# Machine-learning estimates for materials that may not exist (not calculations)

With ML-HSE06, we obtain for the (01-12) NiMnF6 surface (space group R-3) (from the bulk band edges) an ionization potential of 10.6 eV.

Calculations on the (112) BYF surface (space group P4/mmm) (from the bulk band edges) with ML-HSE06 yield an ionization potential of 9.9 eV.

Calculations on the (010) Hf3Pd2PtO12 surface (space group Cm) (from the bulk band edges) with ML-r2SCAN yield an ionization potential of 7.1 eV.

With ML-HSE06, we obtain for the (001) CaTi2O5 surface (space group Cmcm) (from the bulk band edges) an ionization potential of 6.1 eV.

With ML-HSE06, we obtain for the (40-1) La3CuO5 surface (space group C2/m) (from the bulk band edges) an ionization potential of 5.1 eV.

Calculations on the (11-20) Tl2MnGeBr6 surface (space group R-3) (from the bulk band edges) with ML-r2SCAN+U+rVV10 yield an ionization potential of 6.1 eV.

With ML-HSE06, we obtain for the (11-1) ordered Zr0.5Ti0.5S2 surface (space group P2/c) (from the bulk band edges) an ionization potential of 6.6 eV.

Calculations on the (111) C4H4N6 surface (space group Fdd2) (from the bulk band edges) with ML-HSE06 yield an ionization potential of 7.6 eV.